Surrogate-model predictions

Crystal, Functional, Remark, Work of separation [J m-2]
Fm-3m ZrO2(111) on P-3m1 CaCd2P2(0001), ML-predicted r2SCAN+rVV10, -, 0.72
iron(110) coating on lithium oxide (111) (antifluorite type), ML-predicted r2SCAN+rVV10, this method failed a lab check: a work of adhesion's change between two substrates, 0.77
magnesium tantalate (101) [P42/mnm]/ditellurium pentoxide (001) [P21] stack, ML-predicted r2SCAN+rVV10, -, 1.19
gallium(010) coating on rhenium diboride (11−20) (rhenium diboride type), ML-predicted r2SCAN+rVV10, "this method has passed no lab check, and failed one on pairs that react", 3.13